A machine-learned model estimated all of the following values to approximate the stated functional; they are not calculations or measurements. Some random noise has been added.

The estimated hybrid DFT (HSE06) data give the binding energy (positive if they attract) (between neutral defects) for a tantalum–sulfur defect pair (Ta_i–S_As) in CuAu-I ordered In0.5Ga0.5As (ordered alloy structure) as 0.27 eV.
Estimated hybrid DFT (HSE06) | N on the Se sublattice directly beside one F atom adsorbed on the sheet in ML MoSe₂ | pair binding energy (energy of the isolated neutral defects minus that of the neutral pair) | 1.7 eV
Note on a single W interstitial located at the Ge(110)/LaSi boundary (remark: an idealized interface): segregation energy (dopant energy at the best interface site minus that inside the semiconductor) with estimated DFT (r2SCAN) is -3.5 eV.
As for a substitutional manganese impurity at the nitrogen site paired with an interstitial chromium atom in Si2N2O (#36), the pair binding energy (neutral defects, positive means attraction) with estimated hybrid DFT (HSE06) comes out at about 4.7 eV.
Method: estimated DFT (r2SCAN); property: dopant segregation energy; structure: an extra Pd atom between lattice sites at the buried interface of PtPb₄-covered Ge(111) (remark: an idealized interface); value: -0.9 eV.
